Surrogate-model predictions

formula  method  remark  result
cubic RbI(100)/orthorhombic SrHfO3(010) junction  estimated r2SCAN+rVV10  -  ideal work of separation (W_sep) 0.47 J/m2
Pm-3m ZrRu(111) on P6/mmm YGa2(0001)  estimated r2SCAN+rVV10  -  ideal work of separation (W_sep) 3.69 J/m2
tetragonal Nb5Si3(110)/fcc Co(110) junction  estimated r2SCAN+rVV10  -  ideal work of separation (W_sep) 4.34 J/m2
P63/mmc Pt2B(0001) on Pnma Ca2Ge(100)  estimated r2SCAN+rVV10  this method failed a lab check: work of separation  ideal work of separation (W_sep) 1.85 J/m2
orthorhombic ZrGe2(010)/tetragonal CuAl2(211) junction  estimated r2SCAN+rVV10  -  ideal work of separation (W_sep) 2.6 J/m2
cubic Laves phase NdPt2(110)/cubic Si(110) junction  estimated r2SCAN+rVV10  this method failed a lab check: work of separation  ideal work of separation (W_sep) 3.35 J/m2
cubic Ba3SnO(110)/B2 TiTc(100) junction  estimated r2SCAN+rVV10  -  ideal work of separation (W_sep) 1.75 J/m2
cubic RuAl(111)/zircon-type CaCrO4(101) junction  estimated r2SCAN+rVV10  this method failed a lab check: work of separation  ideal work of separation (W_sep) 1.91 J/m2
Pnma LaScO3(100) on Fm-3m NaBr(110)  estimated r2SCAN+rVV10  -  ideal work of separation (W_sep) 0.96 J/m2
orthorhombic Mo2C(010)/fcc Cu(100) junction  estimated r2SCAN+rVV10  -  ideal work of separation (W_sep) 3.59 J/m2
L21 Co2FeGa(111)/β-BaO2H2(001) junction  estimated r2SCAN+rVV10  this method failed a lab check: work of separation  ideal work of separation (W_sep) 1.25 J/m2
Fm-3m Ca(100) on Pm-3m PaIr3(110)  estimated r2SCAN+rVV10  -  ideal work of separation (W_sep) 3.5 J/m2
tetragonal Fe2B(101)/cubic TiRu(110) junction  estimated r2SCAN+rVV10  -  ideal work of separation (W_sep) 4.57 J/m2
La(111) coating on rutile-type GeO2(110)  estimated r2SCAN+rVV10  this method failed a lab check: a work of adhesion's change between two substrates  separation work 2.76 J/m2
hexagonal Ru(0001)/hexagonal Co(0001) junction  estimated r2SCAN+rVV10  -  ideal work of separation (W_sep) 4.68 J/m2
Cmcm TiSi2(010) on Pm-3m BaMoO3(100)  estimated r2SCAN+rVV10  -  ideal work of separation (W_sep) 2.93 J/m2
P21/c Sr2B2O5(101) on P3221 SiO2(10-10)  estimated r2SCAN+rVV10  -  ideal work of separation (W_sep) 0.93 J/m2
α-V3S(101)/hexagonal TaS2(0001) junction  estimated r2SCAN+rVV10  -  ideal work of separation (W_sep) 2.16 J/m2
cubic YH2(111)/monoclinic AlNbO4(20-1) junction  estimated r2SCAN+rVV10  this method failed a lab check: work of separation  ideal work of separation (W_sep) 0.63 J/m2
cubic ZnFe2O4(100)/pyrite-type RuSe2(100) junction  estimated r2SCAN+rVV10  -  ideal work of separation (W_sep) 1.76 J/m2
orthorhombic Cd2GeAs4(001)/cubic BeS(110) junction  estimated r2SCAN+rVV10  -  ideal work of separation (W_sep) 0.25 J/m2
I4/mcm Fe2B(001) on Fm-3m HfN(100)  estimated r2SCAN+rVV10  -  ideal work of separation (W_sep) 3.07 J/m2
fcc Pt(111)/cubic GaAs(110) junction  estimated r2SCAN+rVV10  this method failed a lab check: work of separation  ideal work of separation (W_sep) 2.57 J/m2
Bi(0001) coating on AlF3(10−10)  estimated r2SCAN+rVV10  this method failed a lab check: a work of adhesion's change between two substrates  separation work 0.17 J/m2
Ti(0001) coating on NiGe(111)  estimated r2SCAN+rVV10  this method has passed no lab check, and failed one on pairs that react  separation work 4.2 J/m2
cubic ErSb(100)/α-Ta(110) junction  estimated r2SCAN+rVV10  -  ideal work of separation (W_sep) 2.51 J/m2
orthorhombic ZrGeTe4(010)/cubic Li2AgSb(110) junction  estimated r2SCAN+rVV10  -  ideal work of separation (W_sep) 0.51 J/m2
cubic BaTe(100)/trigonal La2O2Se(0001) junction  estimated r2SCAN+rVV10  -  ideal work of separation (W_sep) 0.51 J/m2
body-centered tetragonal In(001)/hexagonal ZrB2(10-11) junction  estimated r2SCAN+rVV10  -  ideal work of separation (W_sep) 1.87 J/m2
Au(111) coating on TiO2-terminated BaTiO3(001)  estimated r2SCAN+rVV10  this method failed a lab check: a work of adhesion's change between two substrates  separation work 0.85 J/m2
tetragonal FePt(101)/CsCl-type TbZn(100) junction  estimated r2SCAN+rVV10  -  ideal work of separation (W_sep) 3.81 J/m2
α-Ta(110)/tetragonal La2O2Te(102) junction  estimated r2SCAN+rVV10  this method failed a lab check: work of separation  ideal work of separation (W_sep) 1.19 J/m2